Estimates, from a fitted model

For each compound: ML-estimated band gap [electronvolts]; ML-estimated volume per atom V₀ [Å³ per atom]; ML-estimated Debye temperature θ_D [K]; ML-estimated linear thermal expansion coefficient [ppm/K]; ML-estimated energy of formation [eV atom⁻¹]
Ba₄HgTe₅ 1.89 38.9 152 15.3 -1.61
NaPd3O2N4H3 1.87 11.53 296 17.8 -0.21
K₂FePO₆ 1.76 14.29 343 20.5 -2.08
Zn₀.₂₉Hg₀.₇₁Se 0.45 26.6 170 5.0 -0.39
monoclinic ZrTl₂SrSe₄ (No. 15) 1.28 28.6 172 14.5 -1.30
RbP₀.₄AuC₂N₁.₆ 3.19 23.5 162 25.2 0.01
Rb₂P₂PdSe₆ 1.68 29.2 146 26.2 -0.67
Ho₃AuO₆ 2.69 13.46 366 9.1 -3.04
K₂CdSiS₄ 3.50 25.1 235 24.7 -1.20
Y0.85Tb0.15TaO4 4.89 12.34 448 9.1 -3.57
KSr₂NiHgN₃ 1.05 20.0 258 18.3 -0.47
VAg₃Se₄ 1.06 26.4 148 14.2 -0.34
CsNdNb₂S₇ 1.41 25.0 228 17.0 -1.45
cubic CdS₀.₆Te₀.₄ (No. 216) 1.66 28.0 181 4.5 -0.64
tetragonal Cd₂SnS₄ (No. 82) 2.36 25.3 203 8.3 -0.65
orthorhombic LiMnPSe₄ (No. 40) 2.10 24.0 200 14.0 -0.66
Ba₃GeSb₂Se₈ 1.11 30.1 183 16.3 -1.17
K₄Hg₀.₉₅Cd₀.₀₅P₂ 1.44 35.9 182 30.0 -0.48
Mg₀.₉₂Sn₀.₀₈S 4.01 18.16 486 16.5 -1.61
Zn₃P₂Se₇ 2.33 23.9 202 13.6 -0.49
monoclinic NaEu₂TaO₆ (No. 14) 3.26 13.04 384 9.8 -3.24
GaFe₄S₈ 0.47 17.34 378 11.8 -0.61
BaZn(ClO₃)₄ 7.12 15.19 257 32.9 -0.67
LaNb₀.₇₅Ta₀.₂₅O₃ 0.61 13.61 415 8.8 -3.29
CsYS₂ 3.89 28.8 268 15.0 -2.17
GdS₄ 2.05 22.2 259 15.5 -1.28
CuAs₂S₆ 1.62 21.6 240 17.5 -0.12
TiTeO 0.38 19.21 253 14.4 -1.96
Ba₅La₄Cd₃Si₃Se₂₀ 2.63 28.6 206 12.8 -1.64
Al₀.₆₂₉₈In₀.₀₄₀₂Se₂ 1.83 26.4 190 16.7 -0.66
tetragonal Pb₀.₉₃Ba₀.₀₇TiO₃ (No. 99) 3.60 12.95 317 6.2 -2.58
Ca₃Bi(PO₄)₃ 4.13 12.86 441 10.2 -2.79